Output of a DFT surrogate.

- NiAl(110)–ML InSe interface: ML-r2SCAN+rVV10 with HSE06 band edges (remark: this method failed a lab check) n-type SBH 0.49 eV
- Y(10-10)–ML WSSe (Se side down) interface: ML-r2SCAN+rVV10 with HSE06 band edges (remark: this method failed a lab check) n-type SBH 0.72 eV
- TaN(110)–ML InSe interface: ML-r2SCAN+rVV10 with HSE06 band edges (remark: this method failed a lab check) n-type SBH 0.99 eV
- Re(0001)–ML Sb2Te3 interface: ML-r2SCAN+rVV10 with HSE06 band edges (remark: this method failed a lab check) n-type SBH -0.36 eV
- NbSe2–ML WSe2 interface: ML-r2SCAN+rVV10 with HSE06 band edges (remark: this method failed a lab check) n-type SBH 1.85 eV
- Ta2Se–ML ZrS2 interface: ML-r2SCAN+rVV10 with HSE06 band edges (remark: this method failed a lab check) n-type SBH 0.26 eV
- Td-WTe2–ML WSSe (S side down) interface: ML-r2SCAN+rVV10 with HSE06 band edges (remark: this method failed a lab check) n-type SBH 0.59 eV
- Co(10-10)–ML GaTe interface: ML-r2SCAN+rVV10 with HSE06 band edges (remark: this method failed a lab check) n-type SBH 0.61 eV
- monolayer MoS2 on In(001): ML-r2SCAN+rVV10 with HSE06 band edges (remark: this method failed a lab check) n-type SBH 0.34 eV
- Al(111)–ML PtSe2 interface: ML-r2SCAN+rVV10 with HSE06 band edges (remark: this method failed a lab check) n-type SBH 0.83 eV
- monolayer SnO on NbN(100): ML-r2SCAN+rVV10 with HSE06 band edges (remark: this method failed a lab check) n-type SBH 1.36 eV
- TiSe2–ML GaTe interface: ML-r2SCAN+rVV10 with HSE06 band edges (remark: this method failed a lab check) n-type SBH 1.67 eV
- monolayer PtTe2 on Sc(0001): ML-r2SCAN+rVV10 with HSE06 band edges (remark: this method failed a lab check) n-type SBH 1.00 eV
- Sn(101)–ML SnS2 interface: ML-r2SCAN+rVV10 with HSE06 band edges (remark: this method failed a lab check) n-type SBH 0.19 eV
- VSe2–ML SnSe interface: ML-r2SCAN+rVV10 with HSE06 band edges (remark: this method failed a lab check) n-type SBH 1.46 eV
- NiAl(110)–ML ZrS2 interface: ML-r2SCAN+rVV10 with HSE06 band edges (remark: this method failed a lab check) n-type SBH 0.39 eV